Bi6NpO12 (R-3) by ML-DFT-HSE06 → high-frequency relative permittivity 5.25
BaAu2GeSe4 (I222) by ML-DFT-HSE06 → high-frequency relative permittivity 6.75
copper iron aluminum oxide CuFeAl2O6 (P-1) by ML-DFT-r2SCAN → ε_elec from r2SCAN 7.33
B2TeO5 (C2/c) by ML-DFT-HSE06 → high-frequency relative permittivity 3.04
Al2TeSe2 (Cc) by ML-DFT-HSE06 → high-frequency relative permittivity 5.96
Ga2GeTe (I-42d) by ML-HSE06, on the structure from HSEsol → optical dielectric constant ε∞ calculated with HSE06 12.8
Rh3O2F5 (P-1) by ML-DFT-r2SCAN → high-frequency relative permittivity 7.51
scandium thallium bismuth telluride Sc4Tl6Bi4Te15 (P4/mmm) by ML-DFT-r2SCAN → high-frequency relative permittivity 17.3
Na2SeO3 (P-3) by ML-DFT-r2SCAN → high-frequency relative permittivity 2.63
ordered ZnI0.5Br2.5 (C2) by ML-r²SCANh → high-frequency relative permittivity 3.45
BaWOF4 (Pbcm) by ML-DFT-HSE06 → high-frequency relative permittivity 3.27
Ba6SrCa4Zn2Si4O21 (Cc) by ML-DFT-r2SCAN → ε_elec from r2SCAN 3.32
AsSbB6O12 (P6_222) by ML-r²SCANh → high-frequency relative permittivity 2.85
Sr3Be3Sb2AsH3 (P4/nmm) by ML-DFT-r2SCAN → ε_elec from r2SCAN 8.2
Ba3NbVO7(O2) (P1) by ML-DFT-HSE06 → high-frequency relative permittivity 3.41
mercury yttrium oxide HgY2O4 (Pnma) by ML-DFT-HSE06 → high-frequency relative permittivity 3.95
BeGa3As3Te (Pmn21) by ML-HSEsol → high-frequency relative permittivity 9.9
BaPb7Br8F8 (I-42m) by ML-r²SCAN and r²SCAN+rVV10 → high-frequency relative permittivity 4.50
potassium protactinium sulfide K5PaS5 (C2/m) by ML-r²SCAN and r²SCAN+rVV10 → high-frequency relative permittivity 3.72
potassium nickel oxide K2NiO2 (I4/mmm) by ML-DFT-HSE06 → high-frequency relative permittivity 2.71
ordered Mo0.4W0.6O3 (C222_1) by ML-DFT-r2SCAN → ε_elec from r2SCAN 5.06
(CF4)(NOF3) (P3) by ML-r²SCAN and r²SCAN+rVV10 → high-frequency relative permittivity 1.86
ordered ZnSb0.5P1.5 (Cc) by ML-DFT-r2SCAN → ε_elec from r2SCAN 10.8
Ge3As2Se2S4 (P21/c) by ML-r²SCAN and r²SCAN+rVV10 → high-frequency relative permittivity 8.8
cadmium manganese chromium selenide CdMnCr4Se8 (F-43m) by ML-DFT-HSE06 → high-frequency relative permittivity 8.9
yttrium copper tin sulfide YCuSnS3 (Ama2) by ML-DFT-r2SCAN → ε_elec from r2SCAN 8.5
AgTi2(PO4)3 (R-3c) by ML-DFT-r2SCAN → high-frequency relative permittivity 3.76
NdBiO4 (P-1) by ML-DFT-r2SCAN → ε_elec from r2SCAN 5.22
calcium polonide (Fm-3m) by ML-r²SCAN and r²SCAN+rVV10 → high-frequency relative permittivity 6.85
CaSiTeO6 (P-31c) by ML-DFT-HSE06 → high-frequency relative permittivity 3.11
Mg8Al7Hg3PtS22 (Pc) by ML-DFT-r2SCAN → ε_elec from r2SCAN 5.12
gadolinium tungstate (Ia-3d) by ML-DFT-HSE06 → high-frequency relative permittivity 2.76